Estimated by a model fitted to DFT

ML-estimated r2SCAN+rVV10 run on Pm-3m LaPb3(100) on Pm-3m BaZrO3(100) (remark: this method failed a lab check: work of separation) finished: separation work = 1.01 J/m^2